compound, space group, theory, interband ε2 (1.25 eV)
LaAuZn2, #160, ML-DFT-r2SCAN, 28
ZrV2Zn, #139, ML-DFT-r2SCAN, 30
FeCoSb, #216, ML-DFT-r2SCAN, 11
La2Ga2Ir, #127, ML-DFT-r2SCAN, 27
Ta27Nb9Zn8Co4, #123, ML-DFT-r2SCAN, 40
TiIrCo4, #127, ML-DFT-r2SCAN, 41
Zr2Mn3AlSn4, P-4m2, ML-DFT-r2SCAN, 30
Mg3GaP, Pnma, ML-r2SCAN+rVV10, 21
Ti4V4ZnPd6Rh11, #8, ML-DFT-r2SCAN, 45
SrRhGe, #129, ML-r2SCAN+rVV10, 20
Sc3AuSi2, #123, ML-DFT-r2SCAN, 28
Hf4GeBi, P4/mcc, ML-DFT-r2SCAN, 24
Tb4GeSi3, #25, ML-DFT-r2SCAN, 16
HfNbMo14, #65, ML-DFT-r2SCAN, 34
ScV8Mo3, #156, ML-DFT-r2SCAN, 47
La2Cu2Al, #12, ML-DFT-r2SCAN, 33
PrRhAl5, P4/mmm, ML-DFT-r2SCAN, 21
Ba2NaAlGe5Pd3, #164, ML-DFT-r2SCAN, 18
Ca2Zn3Ir2Au2C, #162, ML-DFT-r2SCAN, 22
Hf6CoCu8Ni27, #166, ML-DFT-r2SCAN, 43
SnP6Ga5, #150, ML-DFT-r2SCAN, 1.4
Sc3Ir2Ga, #123, ML-DFT-r2SCAN, 38
WPdCu6, P4/mmm, ML-DFT-r2SCAN, 41
RuNi9Rh2, #123, ML-DFT-r2SCAN, 44
ScNbSn6Rh4Au7, #123, ML-DFT-r2SCAN, 32
ScPt4Ga6, P-6m2, ML-DFT-r2SCAN, 34
Sc5V9Si2Sb22, P4/n, ML-DFT-r2SCAN, 24
HfTi6Ni3Sn9, #143, ML-DFT-r2SCAN, 30
Y2RuCr, Fm-3m, ML-DFT-r2SCAN, 23
As3Se4, #166, ML-r2SCAN+rVV10, 27
LaO5, #59, ML-DFT-r2SCAN, 1.3
Ta2B2C, #166, ML-DFT-r2SCAN, 32